Rough figures, taken from calculations and perturbed at random

approximate HSE run on wurtzite gallium(III) nitride, Sc(Ga)-Hᵢ complex finished: pairing energy (Sc(Ga)⁰ + Hᵢ⁺¹ → (Sc(Ga)–Hᵢ)⁺¹, > 0 is attractive) = 0.66 eV
approximate HSE run on diamond-cubic germanium in Fd-3m, Al(Ge)-Liᵢ complex finished: pairing energy (Al(Ge)⁻¹ + Liᵢ⁺¹ → (Al(Ge)–Liᵢ)⁰, > 0 is attractive) = 0.7 eV